These notes report only estimates from a machine-learned model of what the named methods would give, not calculations or measurements. Some random noise has been added.

Method: estimated r2SCAN; property: bulk-to-interface segregation energy; structure: the a-TiZrO$_4$/Ge(001) heterointerface hosting magnesium on the Ge sublattice (remark: an idealized interface; a learned potential made the glass); value: about -3.3 eV.
Method: estimated r2SCAN; property: interface segregation energy (lowest-energy interface site minus semiconductor bulk site); structure: an extra oxygen atom between lattice sites at the interface between Na and Ge(110) (remark: an idealized interface); value: about -1.8 eV.
Turning to the Mo$_3$Ge/Si(001) interface with one arsenic atom in place of a host Si atom (remark: an idealized interface), the estimated r2SCAN segregation energy (final minus initial energy as the dopant leaves the semiconductor interior for the best interface site) amounts to -0.79 eV.
The estimated r2SCAN number for the segregation energy (dopant energy at the best interface site minus that inside the semiconductor) of the gallium-on-Si substitution sitting between the NbB$_2$ film and the Si(110) surface (remark: an idealized interface) is -0.97 eV.
Result for an extra carbon atom between lattice sites at the boundary between SiGe(110) and a film of NbSi$_2$ (CrSi2 type) (remark: an idealized interface), estimated r2SCAN level, best-site segregation energy: -1.44 eV.
The estimated r2SCAN value of the segregation energy for interstitial palladium in the interfacial region of a-AlO$_{1.29}$N$_{0.14}$/Si(001) (remark: an idealized interface; a learned potential made the glass) is -0.7 eV.
Estimated minimum segregation energy (interface minus semiconductor interior, at the most favourable site) for interstitial oxygen at the junction of YIn and Si(111) (remark: an idealized interface) (estimated r2SCAN): -2.5 eV.
In this work, the bulk-to-interface segregation energy for substitutional sulfur placed at the Rh$_2$Si (Co2Si type)-on-SiGe(001) interface (remark: an idealized interface) at the estimated r2SCAN level is -2.0 eV.
This section concerns one selenium atom in place of a host Si atom at the junction of TiB and Si(110) (remark: an idealized interface), whose interface segregation energy (lowest-energy interface site minus semiconductor bulk site) in estimated r2SCAN is -2.7 eV.
Estimated r2SCAN predicts the segregation energy (energy change on moving the dopant from inside the semiconductor to its most stable interface site) for aluminum on the Si sublattice at the plane of contact between La (fcc) and SiGe(110) (remark: an idealized interface) to be -0.6 eV.
The short answer is that the estimated r2SCAN dopant segregation energy (best interface site relative to the semiconductor interior, negative if the interface is preferred) for the arsenic-on-Si substitution at the boundary between SiGe(001) and a film of Yb$_3$Si$_5$ (remark: an idealized interface) is -1.66 eV.
Based on estimated r2SCAN, the interface segregation energy (referenced to the dopant inside the semiconductor, negative if the best interface site attracts it) for the Sb_Si substitutional defect at the junction of Ru (hcp) and SiGe(110) (remark: an idealized interface) is estimated at -1.2 eV.
